# Values estimated by a neural network for real and hypothetical materials (not calculations)

Crystal; Space group; System; Method; Remark; Result
Sc6TlSn2Mo2Se5; Cm; -; ML-r²SCAN+rVV10; -; bulk modulus (K) 72 GPa
BaLu2NiO5 (barium lutetium nickel oxide); Immm; -; ML-DFT-HSE06; -; predicted energy gap including spin-orbit interaction 3.52 eV
Y7CdTeAs5; R3m; -; ML-r²SCAN+rVV10; -; density of states at the Fermi level 0.339 per eV per atom
Ca2InTaO6 (calcium indium tantalum oxide); C2/m; Li_Ca center; ML-DD-RSH-CAM; further charges may be stable; acceptor level (0/1−) below Ec 4.96 eV
Rb8Al3In4GaF24; P21/c; -; ML-r²SCAN+SOC; -; linear spin-splitting coefficient for holes 0.0000 eV Å
Ag6GePt2Se6S3; Cmc21; -; ML-r²SCAN+rVV10 and r²SCAN; -; maximum shear piezoelectric charge constant 13.7 pC/N
Au-Zn-Al compound Au8Zn3Al2; Cmmm; -; ML-DFT-r2SCAN; -; elastic stiffness C13 106 GPa
Sc4In8Cu3IrPt2; P4mm; -; ML-DFT-r2SCAN; -; reflectance at a wavelength of 550 nm 55.2 %
Rh-Ir-Sn compound Rh2IrSn; Pmmn; -; ML-DFT-r2SCAN; -; C_abs/V of a small sphere in water (700–1350 nm) 3.77 μm²/μm³
Ba3Ca9Al4O16F4; P422; -; ML-DFT-r2SCAN; -; average volume per atom 13.1 A^3/atom
La2CoTiO6 (lanthanum cobalt titanium oxide); R-3; -; ML-r²SCAN+U; -; predicted change in the smallest direct energy gap per unit volumetric strain 2.55 eV
P42/nmc Zn3P2(101) on I4/mmm Ba4As2O(101); -; -; ML-r²SCAN+rVV10 with HSE06 band edges; -; conduction-band edge of Zn3P2 above that of Ba4As2O 0.27 eV